Estimates from a network trained on simulations for materials that may not exist:

orthorhombic Ca₄Ge₂Te₃Se₃ in Pbcm, No. 57 was studied in ML-r2SCAN+rVV10 shifted to the HSE06 gap, where its refractive index at 589 nm equals 3.7.